Predictions of a model fitted to DFT for real and hypothetical materials (not first-principles results)

We ran ML-r2SCAN+rVV10, against HSE06's band edges on carbon at the bromine position (CBr) in LaTeBr in Pnma, No. 62 and found that its depth of the defect's deepest level from the nearer band edge is 0.457 eV.
We ran ML-r2SCAN, against HSE06's band edges on Al on Ge's site in MgCdGe2P4 in I-4 and found that its depth of the defect's deepest level from the nearer band edge is 0.198 eV.
When P on S's site in ZnBeS2 in R3m is calculated with ML-r2SCAN, against HSE06's band edges, the depth of the defect's deepest level from the nearer band edge is 1.07 eV.
When the beryllium interstitial (Be_i) in Ti3SnO8 in P2, No. 3 is calculated with ML-r2SCAN, against HSE06's band edges, the depth of the defect's deepest level from the nearer band edge is 0.415 eV.
We ran ML-r2SCAN+rVV10, against HSE06's band edges on interstitial H in S in I422 and found that its depth of the defect's deepest level from the nearer band edge is 1.32 eV.
When tantalum at the aluminum position (TaAl) in YAl7N8 in Cm, No. 8 is calculated with ML-r2SCAN, against HSE06's band edges, the depth of the defect's deepest level from the nearer band edge is 1.47 eV.
When iron at the zinc position (FeZn) in ordered Hg0.25Zn0.75Se in Pmn21, No. 31 is calculated with ML-r2SCAN+rVV10, against HSE06's band edges, the depth of the defect's deepest level from the nearer band edge is 0.492 eV.
When indium at the silicon position (InSi) in silicon nitride in P63/m, No. 176 is calculated with ML-r2SCAN, against HSE06's band edges, the depth of the defect's deepest level from the nearer band edge is 0.95 eV.
When the hydrogen interstitial (H_i) in NpTaO6 in P-1, No. 2 is calculated with ML-r2SCAN, against HSE06's band edges, the depth of the defect's deepest level from the nearer band edge is 0.76 eV.
We ran ML-r2SCAN, against HSE06's band edges on titanium at the phosphorus position (TiP) in ordered Ga0.75In0.25P in I-42m, No. 121 and found that its depth of the defect's deepest level from the nearer band edge is 0.82 eV.
We ran ML-r2SCAN, against HSE06's band edges on the hydrogen interstitial (H_i) in TaMnCoAl in F-43m, No. 216 and found that its depth of the defect's deepest level from the nearer band edge is 0.249 eV.
When the tin interstitial (Sn_i) in ordered In0.75Ga0.25As in P-43m, No. 215 is calculated with ML-r2SCAN+rVV10, against HSE06's band edges, the depth of the defect's deepest level from the nearer band edge is 0.157 eV.
We ran ML-r2SCAN, against HSE06's band edges on the hydrogen interstitial (H_i) in pyrochlore indium germanate and found that its depth of the defect's deepest level from the nearer band edge is 0.185 eV.
We ran ML-r2SCAN, against HSE06's band edges on vanadium at the silicon position in BeCdSi2Sb4 in I-4, No. 82 and found that its depth of the defect's deepest level from the nearer band edge is 0.301 eV.
When potassium at the barium position (KBa) in Cs3BaBiZrTe3 in P21/c, No. 14 is calculated with ML-r2SCAN, against HSE06's band edges, the depth of the defect's deepest level from the nearer band edge is 0.53 eV.
When the potassium interstitial (K_i) in Hf3GeO8 in P1, No. 1 is calculated with ML-r2SCAN, against HSE06's band edges, the depth of the defect's deepest level from the nearer band edge is 1.52 eV.
When the hydrogen interstitial (H_i) in Sc3IrO6 in R-3, No. 148 is calculated with ML-r2SCAN, against HSE06's band edges, the depth of the defect's deepest level from the nearer band edge is 1.72 eV.
When the carbon interstitial (C_i) in Hf3SiO8 in I-42m, No. 121 is calculated with ML-r2SCAN, against HSE06's band edges, the depth of the defect's deepest level from the nearer band edge is 2.97 eV.
When titanium at the tungsten position (TiW) in In2WO6 in Pca21, No. 29 is calculated with ML-r2SCAN, against HSE06's band edges, the depth of the defect's deepest level from the nearer band edge is 1.53 eV.
We ran ML-r2SCAN, against HSE06's band edges on chromium at the silver position (CrAg) in wurtz-stannite Ag2CdSiS4 and found that its depth of the defect's deepest level from the nearer band edge is 0.74 eV.
When the hydrogen interstitial (H_i) in Sr6ZrO8 in Fm-3m, No. 225 is calculated with ML-r2SCAN, against HSE06's band edges, the depth of the defect's deepest level from the nearer band edge is 1.40 eV.
When antimony at the selenium position (SbSe) in CdZn2Se3 in Cc, No. 9 is calculated with ML-r2SCAN+rVV10, against HSE06's band edges, the depth of the defect's deepest level from the nearer band edge is 0.92 eV.
When As on Hf's site in Fr3LiHf2S6 in C2/m is calculated with ML-r2SCAN, against HSE06's band edges, the depth of the defect's deepest level from the nearer band edge is 1.24 eV.
We ran ML-r2SCAN, against HSE06's band edges on arsenic at the oxygen position (AsO) in Mn3Ir2O7 in Cmc21, No. 36 and found that its depth of the defect's deepest level from the nearer band edge is 0.67 eV.